Estimates from a network trained on simulations for real and hypothetical materials.

When Mg2Al (C2/m) is calculated with ML-DFT-r2SCAN, the first-moment Debye temperature is 368 K.
We ran ML-DFT-r2SCAN on ε-Fe2N-type W2C and found that its first-moment Debye temperature is 590 K.
When ZrNi4P2 (P4mm) is calculated with ML-DFT-r2SCAN, the first-moment Debye temperature is 439 K.
We ran ML-DFT-r2SCAN on BaCa(CO3)F2 (P6_3/m) and found that its first-moment Debye temperature is 798 K.